ML-DFT-r2SCAN gives the Al host with Br solute at T = 800 K a grain boundary segregation free energy of -1.60 eV.
ML-DFT-r2SCAN gives a (111)-oriented ZnPtC4As4 surface (P4_2/mcm, No. 132) (from the bulk band edges) an E_vac − E_VBM of 5.67 eV.
ML-DFT-r2SCAN gives a dilute Mo solute in Ti (P63/mmc) an E_sol relative to the pure solute element of 0.59 eV.
ML-DFT-r2SCAN predicts that MgCuGa2 (Cmcm) has a predicted bandgap of 0.00 eV.
ML-r²SCAN+rVV10 with HSE06 band edges predicts that 1L-GeS/Zn(0001) (remark: this method failed a lab check) has an n-type barrier height of 0.91 eV.
an ML model of the study of a defect (r²SCAN+rVV10, against HSE06's band edges) gives a substitutional Sn impurity at the As site (Sn_As) in Mg3As2 (magnesium arsenide) (P-3m1, No. 164) (remark: further charges may be stable) an energy of formation of the defect with the Fermi energy at the gap centre, in the growth limit that favours it of 1.00 eV.
ML-r²SCAN+rVV10 predicts that PtCeCl6 (C2/m, No. 12) has a modulus of rigidity (G) of 8.0 GPa.
ML-r²SCAN+rVV10 with HSE06 band edges gives a substitutional Al impurity at the Mn site (Al_Mn) in CaMnSe2 (P-4m2, No. 115) (under the most favorable growth conditions for the defect) (remark: further charges may be stable) a formation energy ΔEf with the Fermi level at the center of the bandgap of 0.38 eV.
ML-DFT-HSE06 predicts that a substitutional Mn impurity at the Sn site (Mn_Sn) in SnMgAg2S4 (I-4, No. 82) (remark: further charges may be stable) has a (0/−) charge transition level above the VBM of 0.68 eV.
ML-DFT-r2SCAN predicts that a (210)-oriented HfAl2O5 surface (Pnma, No. 62) has an E_vac − E_VBM of 7.23 eV.
ML-DFT-HSE06 predicts that In3TlGeSe4 (Pa-3, No. 205) has an ion-clamped dielectric constant of 8.6.
ML-DFT-r2SCAN predicts that a (110)-oriented SnZrCo2 surface (Fm-3m, No. 225) has a sulfur adsorption energy calculated with the r²SCAN functional of -3.24 eV.
ML-HSE06 with spin–orbit coupling predicts that the junction between Hg0.5Zn0.375Mg0.125S and Al0.75Ga0.25As, pseudomorphic on AlAs0.5Sb0.5(001) (remark: this method failed a lab check) has a valence band discontinuity ΔEv (positive if higher in Hg0.5Zn0.375Mg0.125S) of -0.73 eV.
ML-r²SCAN+rVV10 gives Cl (chlorine) (P6_3/mmc, No. 194) a hole eff. mass of 2.66 m0.
ML-r²SCAN+rVV10 predicts that a (101)-oriented AsTeBr surface (Pnma, No. 62) has a γ_surf of 0.21 J/m^2.
ML-r²SCAN+rVV10 predicts that cubic CdS(110) on top of body-centered cubic W(110) (remark: this method failed a lab check) has a work of separation per unit area of 2.47 J/m^2.
ML-DFT-HSE06 predicts that ZnNa2Br4 (Cmce, No. 64) has a predicted bandgap of 4.82 eV.
ML-DFT-r2SCAN gives AlSi2As (P3m1, No. 156) a modulus of rigidity (G) of 52 GPa.
ML-r²SCAN+rVV10 gives 50.3WO3·42.8HfO2·7Al2O3 glass (remark: a learned potential made the glass) an energy of formation from the elements of -2.84 eV atom⁻¹.
ML-DFT-r2SCAN predicts that the interface between crystalline V3Zr and HfO2 (remark: a learned potential made the glass; this method failed a lab check) has an effective metal work function of 3.59 eV.
ML-DFT-r2SCAN predicts that Mn2Si20Ni9Sn2Pt (P-43n, No. 218) has an E_form of -0.27 eV atom⁻¹.
ML-DFT-r2SCAN predicts that YCe2Li3Se6 (C2/m, No. 12) has a predicted bandgap of 0.78 eV.
ML-DFT-HSE06 predicts that a substitutional Ga impurity at the La site (Ga_La) in Pd2La2O7 (Fd-3m, No. 227) (remark: further charges may be stable) has a (0/−) charge transition level above the VBM of 1.90 eV.
ML-DFT-r2SCAN gives MoRh2O6 (P-1, No. 2) (at T = 300 K) an isotope-pure lattice thermal conductivity (LTC) of 18.7 W/m-K.
ML-r²SCAN+U predicts that Ni4Li3O8 (C2/m, No. 12) has a modulus of rigidity (G) of 75 GPa.
ML-DFT-r2SCAN predicts that a (0001)-oriented YbHo2Al12Si6Ir3 surface (P-3m1, No. 164) has a γ_surf of 1.23 J/m^2.
ML-HSE06 with spin–orbit coupling predicts that the junction between GaAs and Si0.03125Ge0.96875, pseudomorphic on GaAs(001) (remark: this method failed a lab check) has a valence band discontinuity ΔEv (positive if higher in GaAs) of -0.55 eV.
ML-r²SCAN+rVV10 with HSE06 band edges predicts that BaSiN2(010) on top of InN(11-20) has a valence band discontinuity ΔEv (positive if higher in BaSiN2) of 0.57 eV.
ML-r²SCAN+U and HSE06 predicts that Ti2Fe2O7 (P-1, No. 2) has a total (electronic + ionic) dielectric constant of 26.6.
ML-r²SCAN+rVV10 with HSE06 band edges predicts that ZnGeN2(010) on top of GaPO4(10-10) has a valence band discontinuity ΔEv (positive if higher in ZnGeN2) of 3.32 eV.
ML-DFT-HSE06 predicts that RhPaV2O8 (P1) has a predicted bandgap of 1.76 eV.
ML-DFT-HSE06 predicts that Rb2HgZn2Se4 (C2/m) has a predicted bandgap of 1.68 eV.